Estimated by a model fitted to DFT

When the Fd$\bar{3}$m C (111)/Fm$\bar{3}$m Cs$_2$TeBr$_6$ (111) interface is calculated with ML-r²SCAN+rVV10, the work of separation (WoS) is 0.23 J m-2.

When the Fm$\bar{3}$m Al (111)/I4$_1$md TaP (001) interface is calculated with ML-r²SCAN+rVV10, the work of separation (WoS) is 4.08 J m-2.

We ran ML-r²SCAN+rVV10 on baddeleyite-structured ZrO$_2$ ($\bar{1}$11) covered by Y (0001) (remark: this method failed a lab check: a work of adhesion's change between two substrates) and found that its interfacial cleavage energy is 1.96 J m-2.

We ran ML-r²SCAN+rVV10 on I4/mmm ZrH2(112) on P63/mmc Sr(10-11) and found that its work of separation (WoS) is 1.32 J m-2.

When the Fm$\bar{3}$m InTe (100)/Pnma LaYO$_3$ (100) interface is calculated with ML-r²SCAN+rVV10 (remark: this method failed a lab check: work of separation), the work of separation (WoS) is 0.74 J m-2.

We ran ML-r²SCAN+rVV10 on Al-terminated AlB$_2$ (0001) covered by Be (0001) (remark: this method has passed no lab check, and failed one on pairs that react) and found that its interfacial cleavage energy is 2.42 J m-2.

When the Fm$\bar{3}$m InTe (110)/Fm$\bar{3}$m VN (100) interface is calculated with ML-r²SCAN+rVV10, the work of separation (WoS) is 0.79 J m-2.

When the P4$_2$/nmc HfO$_2$ (001)/Pa$\bar{3}$ FeS$_2$ (100) interface is calculated with ML-r²SCAN+rVV10, the work of separation (WoS) is 0.44 J m-2.

We ran ML-r²SCAN+rVV10 on Sr(001) on Mg-ended MgB2(0001) (aluminium diboride structure) (remark: this method has passed no lab check, and failed one on pairs that react) and found that its interfacial cleavage energy is 0.99 J m-2.

We ran ML-r²SCAN+rVV10 on the I4/mcm Nb$_5$Si$_3$ (110)/P2/c ScTaO$_4$ (010) interface (remark: this method failed a lab check: work of separation) and found that its work of separation (WoS) is 1.93 J m-2.

We ran ML-r²SCAN+rVV10 on the P6$_3$/mmc La (0001)/P6$_3$/mmc Ti$_3$AlC$_2$ (0001) interface and found that its work of separation (WoS) is 2.69 J m-2.

When the I$\bar{4}$2m Cu$_2$CdGeTe$_4$ (001)/Pnnm OsSb$_2$ (010) interface is calculated with ML-r²SCAN+rVV10, the work of separation (WoS) is 0.68 J m-2.

When the P$\bar{3}$m1 HfTe$_2$ (0001)/Im$\bar{3}$m W (100) interface is calculated with ML-r²SCAN+rVV10, the work of separation (WoS) is 1.8 J m-2.

When the Fm$\bar{3}$m TiC (100)/Pm$\bar{3}$m AuZn (110) interface is calculated with ML-r²SCAN+rVV10, the work of separation (WoS) is 1.95 J m-2.

We ran ML-r²SCAN+rVV10 on the Pnma TiB (001)/P$\bar{4}$2m AgIn$_5$Se$_8$ (001) interface (remark: this method failed a lab check: work of separation) and found that its work of separation (WoS) is 2.54 J m-2.

We ran ML-r²SCAN+rVV10 on the I4/mcm Ta$_2$B (101)/Pnma CuSbS$_2$ (001) interface (remark: this method failed a lab check: work of separation) and found that its work of separation (WoS) is 3.65 J m-2.